# Values estimated by a neural network for real and hypothetical materials (not first-principles results)

1. copper niobium sulfide (No. 215): ML-r²SCAN direction-averaged phonon thermal conductivity of the isotopically pure crystal at room temperature from the Boltzmann transport equation with r2SCAN 5 W/(m K)
2. Cu1 O8 S2 (No. 21), 300 K: ML-r²SCAN κ_lat without phonon-isotope scattering 1.9 W/(m K)